Properties predicted by machine learning for possibly hypothetical materials (not calculations)

cubic niobium stannide (Pm-3n), neutral Nb vacancy defect (Vac<sub>Nb</sub>), in the niobium-rich limit by ML-DFT-r2SCAN => defect formation enthalpy ΔH<sub>f</sub> 1.9 eV
amorphous zirconium-silicon-boron (31 at.% Zr, 29 at.% Si and 40 at.% B, density 2.373 g/cm³) by ML-DFT-r2SCAN (remark: a learned potential made the glass) => static dielectric constant 20